Machine-learning estimates, not calculations

According to ML-predicted r2SCAN+rVV10, a FeNi3(110) (Pm-3m)/Nb5Ge3(110) (I4/mcm) junction has a W_sep of 4.87 J/m2.
According to ML-predicted r2SCAN+rVV10, a ScPd3(100) (Pm-3m)/Zr5Ge3(10-10) (P6_3/mcm) junction has a W_sep of 4.03 J/m2.
At the ML-predicted r2SCAN+rVV10 level, a V(110) (Im-3m)/ScGe2(010) (Cmcm) junction shows a W_sep of 4.35 J/m2.
At the ML-predicted r2SCAN+rVV10 level, P-3m1 Sc2C(01-11) on I4/mcm Hf2Ge(101) shows a W_sep of 2.56 J/m2.
At the ML-predicted r2SCAN+rVV10 level, a V3Si(100) (Pm-3n)/La2O3(0001) (P-3m1) junction (remark: this method failed a lab check: work of separation) shows a W_sep of 1.94 J/m2.
According to ML-predicted r2SCAN+rVV10, C2/c LuNbO4(110) on R-3m RbTbSe2(10-14) has a W_sep of 0.76 J/m2.
According to ML-predicted r2SCAN+rVV10, a ZrTe3(001) (P2_1/m)/Si(100) (Fd-3m) junction (remark: this method failed a lab check: work of separation) has a W_sep of 1.05 J/m2.
At the ML-predicted r2SCAN+rVV10 level, a MoTe2(0001) (P6_3/mmc)/YNiSb(110) (F-43m) junction shows a W_sep of 0.82 J/m2.
According to ML-predicted r2SCAN+rVV10, a Pb(111)/LaPO4(010) (monazite type) stack (remark: this method failed a lab check: a work of adhesion's change between two substrates) has a W_sep of 0.34 J/m2.
At the ML-predicted r2SCAN+rVV10 level, a LiTl(111) (Pm-3m)/Ti(10-10) (P6_3/mmc) junction shows a W_sep of 2.28 J/m2.
At the ML-predicted r2SCAN+rVV10 level, I4/mcm Pt3Ge(112) on Fm-3m Co2FeSi(110) shows a W_sep of 3.8 J/m2.
According to ML-predicted r2SCAN+rVV10, a C(0001) (P6_3/mmc)/SrAgP(0001) (P6_3/mmc) junction (remark: this method failed a lab check: work of separation) has a W_sep of 0.77 J/m2.
According to ML-predicted r2SCAN+rVV10, a CuAu3(111) (Pm-3m)/SiO2(101) (I-42d) junction (remark: this method failed a lab check: work of separation) has a W_sep of 1.75 J/m2.
At the ML-predicted r2SCAN+rVV10 level, a TiSi2(001) (Cmcm)/W(100) (Im-3m) junction shows a W_sep of 4.74 J/m2.
According to ML-predicted r2SCAN+rVV10, a Rh(110) (Fm-3m)/YGe3(010) (Cmcm) junction has a W_sep of 4.73 J/m2.
According to ML-predicted r2SCAN+rVV10, I4/mcm CuAl2(101) on P63/m Si3N4(10-10) (remark: this method failed a lab check: work of separation) has a W_sep of 2.32 J/m2.
According to ML-predicted r2SCAN+rVV10, an Y(0001)/SrF2(110) (fluorite type) stack (remark: this method failed a lab check: a work of adhesion's change between two substrates) has a W_sep of 0.82 J/m2.
According to ML-predicted r2SCAN+rVV10, an AlAs(110) (F-43m)/PdSe2(001) (Pbca) junction has a W_sep of 0.41 J/m2.
At the ML-predicted r2SCAN+rVV10 level, a Rb2PtCl6(111) (Fm-3m)/RbSmS2(0001) (R-3m) junction shows a W_sep of 0.31 J/m2.
At the ML-predicted r2SCAN+rVV10 level, a Ru(0001)/SrMoO4(112) (scheelite type) stack (remark: this method failed a lab check: a work of adhesion's change between two substrates) shows a W_sep of 1.02 J/m2.
According to ML-predicted r2SCAN+rVV10, P-421c Pd4Se(100) on P63/mmc Hf(0001) has a W_sep of 5.04 J/m2.
At the ML-predicted r2SCAN+rVV10 level, a ZrB12(111) (Fm-3m)/PrCd(100) (Pm-3m) junction shows a W_sep of 3.91 J/m2.
According to ML-predicted r2SCAN+rVV10, Pm-3m ScRh3(111) on Cmcm Pd3Te2(010) has a W_sep of 2.73 J/m2.
According to ML-predicted r2SCAN+rVV10, a NbGe2(10-11) (P6_222)/SrO(100) (Fm-3m) junction (remark: this method failed a lab check: work of separation) has a W_sep of 1.03 J/m2.